Values estimated by a neural network for real and hypothetical materials.

Ti2V3Rh (R-3m) by ML-DFT-r2SCAN → ε″ (interband, 1.25 eV) 55.0